Estimates, from a fitted model

Each compound, then its ML-estimated C11 [GPa]
PrErBe5PbAu | 178
Al1.2Pt2.8 | 327
BaBrCl | 55
HoVS4 | 104
AlS | 125
HSrF3 | 67
Pd0.1Ir0.9 | 546
NbCrSe | 186
cubic Al0.4Mn0.6 [Im-3m] | 173
KNaSeO4 | 58
InAu | 92
Ti3N8 | 282
Nb0.84Mo0.16 | 264
Ni0.57Pd0.43 | 239
YO3 | 224
Ta0.28W0.72 | 453
MnN2 | 178
LiBrO3 | 67
ordered Mg0.5Zn0.5 | 88
Rb2TePt3I12 | 23.2
Nb3.2Pt0.8 | 338
Cs2K0.72Li0.28InCl6 | 33.2
Nb3GdVO11Cl | 186
HfSbMo | 261